Approximate values from a learned model for possibly hypothetical materials.

Calculations on AuIrLa$_3$PtSn$_3$ (P$\bar{6}$, #174) with ML-r²SCAN yield a transverse sound speed of 2.10 km/s. Calculations on Co$_2$FeGa$_8$La$_2$Sr$_6$ (Cmmm, #65) with ML-r²SCAN yield a transverse sound speed of 2.20 km/s. With ML-r²SCAN, we obtain for AgIrSr (Imma, #74) a transverse sound speed of 1.94 km/s. Calculations on Ca3Rh2Au2Ge4 (Immm) with ML-r²SCAN yield a transverse sound speed of 2.31 km/s. Calculations on Cs$_2$MgSe$_2$SnTe$_2$ (Fmm2, #42) with ML-r2SCAN+rVV10 yield a transverse sound speed of 1.39 km/s. With ML-r²SCAN, we obtain for CCoGeSc$_2$ (C2/m, #12) a transverse sound speed of 3.78 km/s. Calculations on AgCa$_4$Pd$_3$ (R$\bar{3}$m, #166) with ML-r²SCAN yield a transverse sound speed of 2.12 km/s. Calculations on AgBiS$_2$SeSr (Cmcm, #63) with ML-r2SCAN+rVV10 yield a transverse sound speed of 2.00 km/s. Calculations on Al$_2$NiO$_6$Ta (P2$_1$/c, #14) with ML-r²SCAN yield a transverse sound speed of 3.79 km/s. With ML-r2SCAN+rVV10, we obtain for CrMo$_4$O$_{15}$ (Cm, #8) a transverse sound speed of 2.75 km/s. With ML-r²SCAN, we obtain for Mg3Sc2GaBPd2 (P4/nmm) a transverse sound speed of 2.92 km/s. Calculations on Ag$_2$SrY (Amm2, #38) with ML-r²SCAN yield a transverse sound speed of 1.59 km/s. With ML-r²SCAN, we obtain for Co$_6$Sn$_6$Y (P6/mmm, #191) a transverse sound speed of 2.78 km/s. With ML-r²SCAN, we obtain for AuSr7 (Fm-3m) a transverse sound speed of 1.47 km/s. With ML-r²SCAN, we obtain for AgO$_2$Si$_2$Ta$_2$Ti (P3, #143) a transverse sound speed of 2.68 km/s. With ML-r2SCAN+U+rVV10, we obtain for C$_6$H$_{20}$BiN$_2$O$_{12}$ (P$\bar{1}$, #2) a transverse sound speed of 1.96 km/s.